# Predictions of a model fitted to DFT for real and hypothetical materials

Formula; Symmetry; Functional; Remark; Result
orthorhombic In₂Mg₃Sr₃N₆; Cmmm; ML-r2SCAN shifted to the HSE06 gap; -; Abbe's number 10.1
triclinic Ta₂HfCaSrCs₂O₁₀; P1; ML-DFT-HSE06; -; birefringence 0.094
Co3IrN4; P-43m; ML-DFT-r2SCAN; -; absolute spin polarisation at the Fermi level 0.5 %
trigonal SnICl; P3m1; ML-r2SCAN+rVV10; -; conduction-band effective mass parallel to the ab plane 0.34 m0
amorphous B69Si26H5 at 2.418 g/cm³; -; ML-r2SCAN+rVV10; "a learned potential made the glass; the potential biases the coordination"; ⟨CN⟩ 5.4
LiMnCuAl; F-43m; ML-DFT-r2SCAN; -; elastic constant C12 75 GPa
tetragonal Co₂YSi₂; I4/mmm; ML-DFT-r2SCAN; -; largest gap in the vibrational density of states (VDOS) 75 cm⁻¹
tetragonal ordered ZnGe₀.₅Si₀.₅As₂; I4̄; ML-r2SCAN+rVV10 and r2SCAN; -; mean energy of the longitudinal polar phonons 33.2 meV
tetragonal Pd₅Zr₃La₆; P4/mmm; ML-DFT-r2SCAN; -; elastic constant C33 96 GPa
monoclinic Mg₂CaSr₆; C2/m; ML-DFT-r2SCAN; -; interband part of Im ε(ω) at a photon energy of 1.5 eV 8.9
trigonal BiPb₂AsF₄; P3m1; ML-DFT-HSE06; -; normal-incidence reflectance below the band gap 0.191
Ti(0001) on AlF3(11−20) (rhombohedral trifluoride structure); -; ML-r2SCAN+rVV10; -; interfacial spacing d 1.42 Å
monoclinic Rh₂NiNa₂S₆; C2/m; ML-r2SCAN shifted to the HSE06 gap; -; birefringence Δn at long wavelengths 0.92
Ta2ZnP; Cmcm; ML-DFT-r2SCAN; -; interband part of Im ε(ω) at a photon energy of 3 eV 15.7
Mg3HfSc3; P63/m; ML-DFT-r2SCAN; -; real part of the dielectric function at 633 nm -3.9
cubic PtSi₆₄; P4̄3m; ML-DFT-r2SCAN; -; index of refraction 3.54